Estimated by a model fitted to DFT

We ran ML-estimated r2SCAN on As substituting Se and migrating via a Se vacancy with charge +1 in zinc-blende ZnSe and found that its migration barrier is 1.71 eV. When H on interstitial sites in charge state -1 in WSe2 in P63/mmc (bulk 2H) is calculated with estimated r2SCAN, the migration barrier is 0.97 eV. When the +2 state of Ag(i) in La2O3 in P-3m1 (hexagonal) is calculated with ML-r2SCAN, the rate-limiting migration barrier is 1.11 eV. We ran ML-HSE06 on Sb interstitial with charge +3 in LiTaO3 in R3c (rhombohedral) and found that its migration enthalpy is 2.03 eV. We ran surrogate r2SCAN on Zn migration by the vacancy mechanism in SiC in P63mc (4H, on Si's site, paired with a vacancy of Si, charge +2) and found that its activation energy for migration is 4.21 eV. When the -5 state of vacancy-assisted In on Zr sites (with V_Zr) in ZrO2 in P42/nmc (tetragonal) is calculated with ML-estimated HSE06, the rate-limiting migration barrier is 2.75 eV. When migration of interstitial Ni in Si in Fd-3m (diamond-cubic, charge +1) is calculated with estimated r2SCAN, the long-range migration barrier is 0.23 eV. We ran surrogate HSE06 on Co_int with charge +2 in anatase TiO2 and found that its migration barrier is 0.85 eV.